Machine-learning estimates, not calculations

hexagonal Sc5Si3(10-10) on a tetragonal Zr3Te(100) substrate | ML-predicted r2SCAN+rVV10 | work of separation: 2.48 J m⁻²
Pt(001) on Hf-ended HfB2(0001) (aluminium diboride structure) | ML-predicted r2SCAN+rVV10 (remark: this method has passed no lab check, and failed one on pairs that react) | work of separation: 6.98 J m⁻²
pyrochlore Bi2Ru2O7(100) on a monoclinic TiS3(001) substrate | ML-predicted r2SCAN+rVV10 (remark: this method failed a lab check: work of separation) | work of separation: 0.64 J m⁻²
monoclinic TaAs2(20-1) on a hexagonal Ru(0001) substrate | ML-predicted r2SCAN+rVV10 | work of separation: 3.51 J m⁻²
Pnma GeSe(100) on P2/c MgWO4(010) | ML-predicted r2SCAN+rVV10 | work of separation: 0.32 J m⁻²
hcp Os(10-11) on a tetragonal MoO2(001) substrate | ML-predicted r2SCAN+rVV10 | work of separation: 3.17 J m⁻²
hexagonal Ta2GaC(0001) on a tetragonal YSi2(103) substrate | ML-predicted r2SCAN+rVV10 | work of separation: 3.84 J m⁻²
β-Lu2Si2O7(110) on a rock-salt CdO(100) substrate | ML-predicted r2SCAN+rVV10 | work of separation: 1.22 J m⁻²